Surrogate-model predictions

estimated HSE06 predicts that the O_Zn substitutional defect paired with one Be atom in place of a host In atom at nearest-neighbour distance in InGaZnO4 (space group P2/m) (an ordered alloy) has a binding energy for E_F pinned at the conduction band's bottom of 0.16 eV.
ML-predicted HSE06 predicts that a nearest-neighbor pair of iron substituting for aluminum and beryllium substituting for aluminum in α-Al2O3 has a binding energy (positive if they attract) (Be_Al(0) + Fe_Al(0) → Be_Al–Fe_Al(0)) of 0.75 eV.
surrogate HSE06 gives B on Sn's site next to Si on Sn's site in rutile SnO2 (remark: shallow levels aren't counted) a transition level above valence band (+1/0) of 0.76 eV.
estimated HSE06 predicts that a complex of substitutional Ge on the B sublattice and substitutional Ti on the B sublattice in BN (space group F-43m) (remark: shallow levels aren't counted) has a transition level for -1/-2 relative to the VBM of 5.73 eV.
ML-predicted HSE06 gives a complex of Mo substituting for Si and the O interstitial at nearest-neighbour separation in diamond cubic Si (remark: shallow levels aren't counted) a +1/0 level relative to the VBM of 0.83 eV.
ML-HSE06 predicts that a complex of arsenic substituting for aluminum and calcium on the aluminum site in wurtzite AlN has a binding energy at E_F = the conduction band's bottom of -0.49 eV.
ML-predicted HSE06 predicts that Sc on Mo's site next to W on Mo's site in molybdenite (MoS2) (space group P63/mmc) has a binding energy (positive if they attract) (Sc_Mo(-2) + W_Mo(0) → Sc_Mo–W_Mo(-2)) of -0.07 eV.
ML-predicted HSE06 predicts that a nearest-neighbor pair of interstitial F and substitutional Nb on the Ge sublattice in rutile GeO2 (space group P42/mnm) has a binding energy (positive if they attract) (Nb_Ge(+1) + F_i(0) → Nb_Ge–F_i(+1)) of 0.41 eV.
estimated HSE06 gives the Ge_Ga-Sb_Ga pair in zinc-blende GaSb (space group F-43m) an energy gain upon Ge_Ga(+1) + Sb_Ga(+1) → Ge_Ga–Sb_Ga(+2) of -0.2 eV.
ML-predicted HSE06 predicts that the nearest-neighbour pair of interstitial H and the Li_i defect in wurtzite GaN (remark: shallow levels aren't counted) has a transition level above valence band (+2/0) of 2.21 eV.
estimated HSE06 predicts that a vacancy of Hf next to interstitial Na in hafnon, HfSiO4 (remark: shallow levels aren't counted) has a CBM-referenced depth of ε(-1/-3) of 5.43 eV.
surrogate HSE06 predicts that a complex of the P-on-Hf substitution and the S_O substitutional defect at nearest-neighbour separation in monoclinic HfO2 (space group P21/c) (remark: shallow levels aren't counted) has a transition level above valence band (+5/+3) of 1.58 eV.